Calculated results with some random noise added

approximate HSE06 run on HfO2 [Pca2_1], Ta incorporated on the Hf sublattice complexed with Mg incorporated on the Hf sublattice (Ta(Hf)–Mg(Hf)) (remark: the host may rearrange around Mg_Hf–Ta_Hf(+1)) finished: transition level (+/−) above Ev = 1.06 eV
approximate HSE06 run on 4H-SiC [P63mc], Mg on Si's site next to Sc on Si's site finished: donor ionization energy (+/0) = 3.15 eV
approximate HSE06 run on θ-Al2O3 [C2/m], Al vacancy complexed with Mg incorporated on the Al sublattice (V(Al)–Mg(Al)) (remark: the host may rearrange around Mg_Al–v_Al(+1); Mg_Al–v_Al can rearrange into a lower defect; the host may rearrange around v_Al(+1)) finished: E_bind (positive if bound) for Mg(Al) (q = 0) + V(Al) (q = +1) -> (Mg(Al)-V(Al)) (q = +1) = 0.87 eV